Predictions of a model fitted to DFT.

NaLi3Y2NbO7 [P21], (10-1) surface by ML-r2SCAN → ionization energy 2.03 eV